TiSnB₂O₆ (space group R3̄); ML-DFT (r2SCAN); estimated change in band gap per unit volumetric strain: 4.95 eV
KLi₃FeN₆O₁₂ (space group C2/c); ML-r²SCAN+U; vibrational Helmholtz energy A_vib at 100 K: 90.3 meV/atom
Y₂Mg₂Zr₂Al₃Si₃Ag₈ (space group Cmmm); ML-DFT (r2SCAN); largest principal value of ω_p: 3.93 eV
Al₄AgSr₃Y₂ (space group P4̄m2); ML-DFT (r2SCAN); C13: 30 GPa
Al₃Y₂Sr₄Ge₉ (space group Cmc2₁); ML-DFT (r2SCAN); interband ε_2 at 0.5 eV: 41.2
Co₂La₂Ge (space group C2/c); ML-DFT (r2SCAN); density: 7.55 g/cc
Sn₂MgZr₆ (space group P6̄2m); ML-DFT (r2SCAN); solar absorptance of an opaque sample: 45.6 %
AuZn₂Se (space group Cmcm); ML-r²SCAN+rVV10; interband ε_2 at 3 eV: 12.3